# Neural-network predictions for known or invented materials (not simulated directly)

ML-r²SCAN gives In2MoWN6 (space group Pca21) a high-frequency dielectric constant ε∞ (r2SCAN) of 7.86. ML-r²SCAN gives Ga2Y2Se2S3O (space group Cmc2_1) a high-frequency dielectric constant ε∞ (r2SCAN) of 5.73. ML-r²SCAN predicts that SrYAgMo2S2O15 (space group Fddd) has an optical dielectric constant of 3.42. ML-r²SCAN gives TiMn2O4 (space group Fd-3m) a high-frequency dielectric constant ε∞ (r2SCAN) of 4.85. ML-r²SCAN gives AlAgSiS4 (space group I-4) an optical dielectric constant of 5.02. ML-HSE predicts that Fe2P2O7Cl2 (space group P-3) has an optical dielectric constant of 2.95. ML-r²SCAN and HSE06 gives HfCoTeS6 (space group C2/c) an optical dielectric constant of 10.4. ML-r²SCAN predicts that CsLiPu2S4 (space group Cmcm) has a high-frequency dielectric constant ε∞ (r2SCAN) of 5.88.